Estimates, from a fitted model

compound | ML-estimated Young modulus [gigapascals]
Re2.4Se0.6Si: 220
AgBiTe2O8: 120
intermetallic NbNi2: 220
Ag2HgS2O6: 35
Er2Yb2Sc2Si6O21 [C2/m]: 200
intermetallic Bi0.3Zn0.7: 48
Ti0.2Mo0.8C (titanium molybdenum carbide): 500
Fe3AsN: 230
Ti0.25Hf0.75C0.14N0.77: 410
intermetallic Ta0.18Fe0.82: 250
Ca2LiSi2Tl: 80
NaSi0.6Ge0.4: 31
CsHCBr5: 10
intermetallic Al3Ni: 170
intermetallic BeIr: 330
Nd2ZnSnO6 [P21/c]: 170
Ti0.78W0.22C (titanium tungsten carbide): 504
intermetallic Mn0.75Co1.05Sn: 140
OCoTe: 120
intermetallic MoWCr: 330
KLuIr3S8 (potassium lutetium iridium sulfide): 80
PAuO4: 44
Zr1.8Hf0.2SnC (zirconium hafnium tin carbide): 200
Gd2Zr1.7Ti0.3O7 (gadolinium zirconium titanium oxide): 230